According to an ML model of the study of adsorption in HSE06+D4 (starting from r²SCAN's structures), OsTa(0001) surface (P-3m1, #164) has a ΔE_H* (HSE06+D4) of -0.86 eV.

At the ML model of the study of adsorption in HSE06+D4 (starting from r²SCAN's structures) level, the (120) surface of La2IrGa (Aem2) shows a ΔE_O* (HSE06+D4) of -2.53 eV.